Neural-network predictions for real and hypothetical materials (not simulated directly)

Compound & Space group & System & Method & Remark & Result \\
\hline
Pb$_{12}$O$_{17}$ & P2/m & - & ML-r2SCAN & - & K$_0$ 56 GPa \\
K2Ge2Si2O7 & P-3m1 & interstitial Si & ML-r2SCAN with HSE06 band edges & further charges may be stable & (+/0) thermodynamic transition level above the valence band edge 2.87 eV \\
Ni9Si & P4/m & (111) surface & ML-r2SCAN & - & E$_{vac}$ − E$_F$ 4.58 eV \\
ZnO-Al$_2$O$_3$-HfO$_2$ glass (molar ratio 52.2:24.2:23.6) & - & - & ML-r2SCAN+rVV10 & a learned potential made the glass & density 5.60 g/cm3 \\
BaSr4Mg & P4/mmm & - & ML-r2SCAN & - & estimated band gap 0.00 eV \\
AgMgF$_6$ & P$\bar{3}$1m & (10$\bar{1}$1) face, from the bulk band edges & ML-r2SCAN & - & E$_{vac}$ − E$_{VBM}$ 9.49 eV \\
GaAcO$_3$ & R$\bar{3}$c & - & ML-r2SCAN & - & average linear thermal expansivity at T = 300 K 9.5 ppm/K \\
Cr$_{10}$Mg$_3$Ge$_3$N$_{13}$ & R$\bar{3}$ & (10$\bar{1}$1) face, from the bulk band edges & ML-r2SCAN & - & E$_{vac}$ − E$_{VBM}$ 4.28 eV \\
Pm$\bar{3}$m ScPt(110)/P4/nmm zirconium silicon sulfide (001) interface & - & - & ML-r2SCAN+rVV10 & this method failed a lab check & ideal work of separation (W$_{sep}$) 1.34 J/m2 \\
Mg7Au2In & P4/mmm & - & ML-r2SCAN & - & K$_0$ 55 GPa \\
GaSc$_4$C$_2$S & P$\bar{6}$m2 & - & ML-r2SCAN & - & E$_f$ -1.07 eV atom⁻¹ \\
Ag$_2$BaSiTeS$_3$ & P1 & - & ML-r2SCAN & - & static relative permittivity 12.4 \\
Pt$_3$Pd$_6$Ga$_4$AlBa$_2$ & P3m1 & - & ML-r2SCAN & - & K$_0$ 85 GPa \\
NbCu$_3$Te$_4$ & P$\bar{4}$3m & neutral tellurium-site vacancy, Te-rich & ML-r2SCAN+rVV10 & - & defect formation enthalpy ΔH$_f$ 3.93 eV \\
Tc$_2$V$_2$Ti & I4/mmm & (110) face & ML-r2SCAN & - & surface energy γ 2.98 J/m2 \\
TiZn$_2$Te$_4$ & Cm & tellurium-site vacancy & ML-r2SCAN+rVV10 with HSE06 band edges & further charges may be stable & (0/−) thermodynamic transition level above the valence band edge 0.42 eV \\